Output of a DFT surrogate for materials that may not exist

ML-r²SCAN+rVV10 gives bilayer FeGeS3 (remark: this method failed a lab check) an ideal work of separation of 0.274 J/m^2.

ML-r²SCAN+rVV10 with HSE06 band edges predicts that a film of NbP(001) on MnS(100) (remark: this method failed a lab check) has an electron Schottky barrier of 1.22 eV.

ML-r2SCAN predicts that Bi1 Cr3 Mg2 S8 [Pnc2] (at 300 kelvin) has an isotopically pure lattice thermal conductivity of 6.3 W m⁻¹ K⁻¹.

ML-HSE06 predicts that the Ag1 Ga1 S2 (11-20) surface [R-3m] (from the bulk band edges) has an E_vac − E_VBM of 6.17 eV.

ML-r²SCAN+rVV10 predicts that a film of MgCl₂(0001) on RuP₂(010) (remark: this method failed a lab check) has a work of separation W_sep of 0.20 J/m^2.

ML-r²SCAN+rVV10 predicts that H22 O5 P16 S2 [P1] has an electron band mass of 3.8 m0.

ML-r2SCAN predicts that Ti4Mo3Ni [Pmmm] has an estimated electronic band gap of 0.00 eV.

ML-r²SCAN+U predicts that Mo1 O4 Zn1 [C2/c] has an electron band mass of 2.55 m0.

ML-r2SCAN predicts that CaAgAsO4 [P42/mmc] has an electron band mass of 0.41 m0.

ML-HSE06 predicts that Bi1 Cl1 I2 [P1] has an estimated electronic band gap of 2.93 eV.

ML-r2SCAN predicts that B2 Be1 P4 Si1 [I-4] has a r2SCAN-calculated ε_inf of 9.1.

ML-r²SCAN+rVV10 predicts that bilayer TaTe5 (remark: this method failed a lab check) has an ideal work of separation of 0.318 J/m^2.